compound	symmetry	system	theory	remark	result
BaScF5	C2/c	(110) surface, from the bulk band edges	ML-r²SCAN	-	ionization potential 8.46 eV
FeSi3P5	P1	P_i	ML-r²SCAN+rVV10 with HSE06 band edges	further charges may be stable	ε(1+/0) − Ev 0.91 eV